Machine-learning estimates, not calculations

Os(10-11) grown on CdP<sub>2</sub>(100); ML-r²SCAN+rVV10 (remark: this method failed a lab check: work of separation); ideal work of separation (W<sub>sep</sub>) 2.71 J m⁻²
Si<sub>2</sub>N<sub>2</sub>O(010)–Pb(001) interface; ML-r²SCAN+rVV10 (remark: this method failed its lab check); separation work 0.8 J m⁻²
Ti<sub>2</sub>AlN(0001) grown on ZrS<sub>2</sub>(0001); ML-r²SCAN+rVV10 (remark: this method failed a lab check: work of separation); ideal work of separation (W<sub>sep</sub>) 2.63 J m⁻²
Ge<sub>2</sub>ON<sub>2</sub>(100) grown on Cs<sub>2</sub>PtC<sub>2</sub>(10-10); ML-r²SCAN+rVV10; ideal work of separation (W<sub>sep</sub>) 1.09 J m⁻²
InGaN<sub>2</sub>(100) [wurtzite (11-20)] grown on SiS<sub>2</sub>(010); ML-r²SCAN+rVV10; ideal work of separation (W<sub>sep</sub>) 0.45 J m⁻²
V<sub>3</sub>Ge(100) grown on hexagonal Co(0001); ML-r²SCAN+rVV10; ideal work of separation (W<sub>sep</sub>) 4.32 J m⁻²
SrMg(110) grown on TmTl(110); ML-r²SCAN+rVV10; ideal work of separation (W<sub>sep</sub>) 1.43 J m⁻²
hexagonal CdS(11-20) grown on Na<sub>2</sub>HgO<sub>2</sub>(110); ML-r²SCAN+rVV10; ideal work of separation (W<sub>sep</sub>) 0.46 J m⁻²